amorphous 85.3ZnO·13.2GeO<sub>2</sub>·1.5Al<sub>2</sub>O<sub>3</sub> by ML-r²SCAN+rVV10 (remark: a learned potential made the glass) -> Young modulus 87 GPa
AgGaMg<sub>2</sub>S<sub>4</sub> (I-42m) by ML-r2SCAN -> heat of formation -1.15 eV per atom
Fe<sub>2</sub>Mg<sub>5</sub>O<sub>10</sub>Pb (P2/m), temperature: 300 by ML-r2SCAN -> lattice contribution to the thermal conductivity at room temperature (directional average, single isotope per element, r2SCAN + BTE) 10.2 W m-1 K-1
interface between Ti<sub>3</sub>Bi and amorphous Al<sub>2</sub>O<sub>3</sub> by ML-r2SCAN (remark: a learned potential made the glass; this method failed a lab check) -> effective work function 3.79 eV
(4-2-23) As<sub>13</sub>Be<sub>6</sub>Ge<sub>8</sub>P<sub>3</sub>Si<sub>2</sub> surface (R-3), from the bulk band edges by ML-r²SCAN+rVV10 -> IP 5.09 eV
(10-1) BiLi<sub>3</sub>O<sub>6</sub>Zn<sub>2</sub> surface (C2/m) by ML-r2SCAN -> E<sub>surf</sub> 0.82 J m⁻²
Ag<sub>10</sub>Al<sub>2</sub>Ga<sub>3</sub>Sb<sub>5</sub>Te<sub>20</sub> (Fmm2) by ML-r²SCAN+rVV10 -> heat of formation -0.19 eV per atom
amorphous Ba52Fe48 oxynitride with 43% N by ML-r²SCAN+rVV10 (remark: a learned potential made the glass) -> density 5.34 g/cm³
Ag2LaIO6 (R-3) by ML-r2SCAN -> conduction-band effective mass 0.49 m₀
Ga<sub>4</sub>MgMnSe<sub>8</sub> (Pmc2<sub>1</sub>), point defect N<sub>Se</sub> by ML-HSE06 (remark: further charges may be stable) -> acceptor level (0/-) above E<sub>v</sub> 0.62 eV
NaSb<sub>0.75</sub>Ta<sub>0.25</sub>O<sub>3</sub>/NaSbO<sub>3</sub> interface on LaScO<sub>3</sub>(001) by an ML model of a dielectric-dependent hybrid + spin-orbit coupling (remark: this method failed a lab check) -> VBM of NaTa<sub>0.25</sub>Sb<sub>0.75</sub>O<sub>3</sub> relative to NaSbO<sub>3</sub> 0.09 eV
bilayer Al2S3 by ML-r²SCAN+rVV10 (remark: this method failed a lab check) -> ideal work of separation 0.322 J m⁻²
B<sub>2</sub>CsKLi<sub>4</sub>O<sub>6</sub> (P1) by ML-r2SCAN -> static k value 8.0
(001) AgB<sub>4</sub>FO<sub>6</sub> surface (C2) by ML-r2SCAN -> E<sub>surf</sub> 0.16 J m⁻²
CuPdSb<sub>8</sub>Zn<sub>2</sub> (Pmm2) by ML-HSE06 -> estimated band gap 0.00 eV
BaRaO4 (I41/acd), neutral Ra vacancy, Ra-rich by ML-r2SCAN -> ΔE<sub>f</sub> 7.18 eV
Mg5Al14Sn5As24 (P1) by ML-PBEsol -> bulk modulus B 63 GPa
amorphous 94.2Ta<sub>2</sub>O<sub>5</sub>·5.8PbO by ML-r²SCAN+rVV10 (remark: a learned potential made the glass) -> formation energy per atom (E<sub>form</sub>) -2.99 eV per atom
amorphous Al51Si34Y15 oxide by ML-HSE06 (remark: a learned potential made the glass) -> estimated E<sub>g</sub> including tail states 5.58 eV
Rb5LaO6 (C2/m) by ML-r2SCAN -> conduction-band effective mass 2.17 m₀
CsMoO<sub>6</sub>Pu (Imma) by ML-r2SCAN -> conduction-band effective mass 1.56 m₀
Mo(110) on MgGa2O4(001) (spinel structure) by ML-r²SCAN+rVV10 with HSE06 band edges -> Schottky barrier to the conduction band 1.12 eV
CaMnNbN3 (Cc), Pd on Mn's site by an ML model of the study of a defect (r²SCAN, against HSE06's band edges) (remark: further charges may be stable) -> ΔE<sub>f</sub> of the defect at midgap under optimal growth conditions for its formation 2.87 eV
C<sub>2</sub>Sc<sub>3</sub> (R-3m) by ML-r²SCAN+rVV10 -> modulus of elasticity in shear 42.4 GPa